Estimates, from a fitted model

Columns: ML-estimated mean atomic volume [Å³/atom]; ML-estimated elastic modulus E [gigapascals]
H5ClK0.4Li0.6O 11.76 21.6
Dy15ZrIn12Ni2Rh6 22.7 100
GdPtZn 19.78 90
K2Ge4PtN4 18.02 95
Sr3Br2ClO5 19.76 43.7
Ta2As3O12 14.86 108
BaCe0.7Nd0.158La0.042In0.1O2.85 17.07 126
Mg4As2S 21.5 85